Rb₂PtSe₂ (Immm, #71), neutral V(Se) defect, Se-rich chemical potentials by ML-DFT-r2SCAN => formation energy 3.13 eV
Y₂SbS (Cmcm, #63), neutral V(Y) defect, Y-rich chemical potentials by ML-r2SCAN+rVV10 => formation energy 2.05 eV
U₃Cu₄Ge₄ (Immm, #71), neutral V(Cu) defect, Cu-rich chemical potentials by ML-DFT-r2SCAN => formation energy 0.91 eV
Ca₄Ta₂O₉ (P2₁/c, #14), neutral V(Ca) defect, Ca-rich chemical potentials by ML-DFT-r2SCAN => formation energy 9.38 eV
RbNdO₂ (R3̄m, #166), neutral V(O) defect, O-rich chemical potentials by ML-DFT-r2SCAN => formation energy 6.81 eV
Li₈Hf₃Ti₆Sb₃ (P1̄, #2), neutral V(Sb) defect, Sb-rich chemical potentials by ML-DFT-r2SCAN => formation energy 3.99 eV
BaCu3SbO5 (Immm), neutral Sb vacancy, Sb-rich by ML-DFT-r2SCAN => formation energy 4.48 eV
Ni₃AsSi₂ (C2/c, #15), neutral V(Ni) defect, Ni-rich chemical potentials by ML-r2SCAN+rVV10 => formation energy 1.64 eV
YbPb₃ (Pm3̄m, #221), neutral V(Pb) defect, Pb-rich chemical potentials by ML-DFT-r2SCAN => formation energy 0.61 eV
Na3SbS4 (P-421c), neutral S vacancy, S-rich by ML-r2SCAN+rVV10 => formation energy 0.92 eV
Zr₃V₃C (Fd3̄m, #227), neutral v(V) defect, V-rich chemical potentials by ML-DFT-r2SCAN => formation energy 1.86 eV
SrZrO₃ (strontium zirconate) (Pm3̄m, #221), neutral V(O) defect, O-rich chemical potentials by ML-DFT-r2SCAN => formation energy 6.72 eV